Estimates for ideal, clean interfaces

Formula, Method, Remark, Result
tetragonal NbAs(103)/tetragonal Ba₂HfS₄(110), ML-predicted r2SCAN+rVV10, this method failed a lab check: work of separation, ideal work of separation (W_sep) 0.8 J/m²
orthorhombic AlO₂H(100)/rhombohedral KSmS₂(10-14), ML-predicted r2SCAN+rVV10, -, ideal work of separation (W_sep) 0.5 J/m²
P-4m2 CdZnTe2(100) [zincblende (110)] on Fm-3m KF(100), ML-predicted r2SCAN+rVV10, -, ideal work of separation (W_sep) 0.2 J/m²
cubic Laves phase PrPt₂(111)/TiSi₂(001) (Fddd), ML-predicted r2SCAN+rVV10, -, ideal work of separation (W_sep) 3.2 J/m²
fcc Pd(110)/tetragonal Ti₂N(111), ML-predicted r2SCAN+rVV10, -, ideal work of separation (W_sep) 4.8 J/m²
cubic CoAl(100)/cubic YPo(100), ML-predicted r2SCAN+rVV10, -, ideal work of separation (W_sep) 3 J/m²
Rh(111) on W2B(101) (CuAl2 structure), ML-predicted r2SCAN+rVV10, "this method has passed no lab check, and failed one on pairs that react", separation work 5.5 J/m²
Im-3m W(110) on R-3c Ga2O3(01-12), ML-predicted r2SCAN+rVV10, this method failed a lab check: work of separation, ideal work of separation (W_sep) 2.7 J/m²
orthorhombic GeSe(001)/antiperovskite K₃OI(100), ML-predicted r2SCAN+rVV10, -, ideal work of separation (W_sep) 1 J/m²
Pd(111) on top of TaN(10−10) (tungsten carbide type), ML-predicted r2SCAN+rVV10, "this method has passed no lab check, and failed one on pairs that react", separation work 2.4 J/m²
Fd-3m Si(111) on R-3m AgScO2(0001), ML-predicted r2SCAN+rVV10, -, ideal work of separation (W_sep) 1.9 J/m²
tetragonal MnPd(101)/orthorhombic PtSi(011), ML-predicted r2SCAN+rVV10, -, ideal work of separation (W_sep) 2.8 J/m²
Fd-3m SrPd2(100) on Fm-3m Li2Te(111), ML-predicted r2SCAN+rVV10, this method failed a lab check: work of separation, ideal work of separation (W_sep) 1 J/m²
C15 YPt₂(110)/D022 NbGa₃(112), ML-predicted r2SCAN+rVV10, -, ideal work of separation (W_sep) 3.1 J/m²
Cmcm ScGe(111) on P63/mmc PdTe(10-11), ML-predicted r2SCAN+rVV10, -, ideal work of separation (W_sep) 1.6 J/m²
Im-3m V(111) on P63/mmc MoS2(0001), ML-predicted r2SCAN+rVV10, this method failed a lab check: work of separation, ideal work of separation (W_sep) 2.2 J/m²
orthorhombic ZrGe₂(021)/rhombohedral BiI₃(01-12), ML-predicted r2SCAN+rVV10, this method failed a lab check: work of separation, ideal work of separation (W_sep) 0.5 J/m²
orthorhombic Fe₃Al₂Si₄(021)/tetragonal Fe₂B(211), ML-predicted r2SCAN+rVV10, -, ideal work of separation (W_sep) 4 J/m²
cubic Cu₃TaSe₄(110)/tetragonal SnO(001), ML-predicted r2SCAN+rVV10, -, ideal work of separation (W_sep) 0.6 J/m²
cubic RuSi(100)/trigonal Rb₂PtC₂(10-10), ML-predicted r2SCAN+rVV10, -, ideal work of separation (W_sep) 0.6 J/m²
L12 NbRh₃(100)/rhombohedral As(0001), ML-predicted r2SCAN+rVV10, -, ideal work of separation (W_sep) 2.6 J/m²
tetragonal LaCuOSe(101)/cubic Mg₂Sn(111), ML-predicted r2SCAN+rVV10, -, ideal work of separation (W_sep) 1 J/m²
P6/mmm LaGa2(0001) on P-3m1 Ti2O(01-11), ML-predicted r2SCAN+rVV10, -, ideal work of separation (W_sep) 2.6 J/m²
cubic Nb₃Sn(110)/fcc Pt(111), ML-predicted r2SCAN+rVV10, -, ideal work of separation (W_sep) 6.1 J/m²